Calculated results with some random noise added

Task: estimate the approximate HSE06 result for Ge migration by the vacancy mechanism in GaSb [F-43m] (zinc-blende, on Ga's site, paired with a vacancy of Ga, charge -2).
Answer: migration barrier in all three dimensions 1.61 eV